| Compound | Theory | Remark | Band offset VBM(first layer) − VBM(second layer) [eV] |
|---|---|---|---|
| interface of In0.3125Ga0.6875As0.75Sb0.25 with In0.375Al0.625As on InP(110) | ML-HSE06 + SOC | this method failed a lab check | 0.57 |